Estimates, from a fitted model

For each compound: ML-estimated band gap [electron volts]; ML-estimated Debye temperature [K]; ML-estimated bulk modulus K [gigapascals]; ML-estimated atomic volume [Å³/atom]; ML-estimated formation enthalpy [eV/atom]
monoclinic AlBe₂F₂O₃Rb [#5]: 8.30 501 59 12.56 -3.3
Bi₆IPd₃Se₁₀: 0.55 162 42.7 26.2 -0.34
AgCe₃Ge₂S₇Se₂: 2.05 256 58 23.7 -1.5
AgGdO₂: 3.64 257 108 17.10 -2.4
Cu₂FN: 1.70 267 71 12.09 -0.31
cubic HNa₃O [#221]: 3.81 441 31.2 15.20 -1.0
N₂S₅Zr₄: 1.98 380 100 17.90 -1.9
trigonal Cs₃Sb₁.₃₂Bi₀.₆₈Br₉ [#150]: 2.38 124 13.2 38.4 -1.3
Ce₂GeO₄Te: 2.18 317 96 17.08 -2.9
orthorhombic Rb₀.₁₂Cs₃.₈₈SnPb₃I₁₂ [#62]: 1.48 110 12.9 46.0 -1.1
RbBi7Se11: 0.49 163 37.4 29.4 -0.40
K2Tl4ZnSnTe6: 1.00 121 17.6 34.1 -0.53
monoclinic Zn₂OF₄.₆H₀.₄ [#12]: 3.82 342 65 11.29 -2.1
Nd₃Si₂S₈I₀.₀₆Br₀.₉₄: 2.93 276 53 23.1 -1.7
Sr₀.₁Ba₁.₉Zn₀.₂B₂S₅.₂: 3.45 241 33.4 23.7 -1.4
Si₀.₉Ge₀.₁O₂: 7.74 551 45.1 12.76 -3.0
LiS₂Tm: 3.63 315 54 20.0 -2.1
CsAgPtSe3: 1.19 134 22.8 28.4 -0.58
YZnO2: 3.49 389 120 14.28 -2.9
AuCs₃O₃: 2.40 141 25.9 26.1 -1.2
hexagonal AsISe₄Sr₃ [#186]: 2.12 198 32.5 30.4 -1.6
Cu₂S₄SbTl: 1.15 241 59 22.1 -0.32
O₁₇Pb₄SbSmV₄: 2.76 291 58 14.65 -2.2
CuLa₂O₆V: 0.97 390 137 12.20 -2.9